Throughout this document, values are a machine-learned model's estimates of what the named functional would produce, not calculations or measurements. Some random noise has been added.

At the ML-predicted r²SCAN level, the impurity-modified work of separation for the Tl(0001)/MgB2(10-11) (aluminium diboride type) junction incorporating 4.9 atoms/nm² of Mn (remark: not checked against measurements) is 1.7 J/m².
The entry for Mo(110) bonded to LaAlO3(10-14) (rhombohedral perovskite type) with 7.4 Cl atoms per square nanometre in between (remark: not checked against measurements) records the ML-predicted r²SCAN interfacial work of separation as 0.25 J/m².
In ML-predicted r²SCAN+rVV10, the relaxed separation energy per unit area associated with the Rh(111)/PtCoO2(01-12) (delafossite type) boundary decorated with Si at a dose of 7.2e14 cm^-2 (remark: this method has passed no lab check, and failed one on pairs that react) is 2.9 J/m².
Using ML-predicted r²SCAN, we find that the work of separation (relaxed separated slabs minus the joined interface, per unit area, with the impurity on its preferred side) for Ag(001) on Sr-terminated SrHfO3(010) (orthorhombic perovskite type) with C at a coverage of 0.89 ML between them (remark: not checked against measurements) is 0.5 J/m².
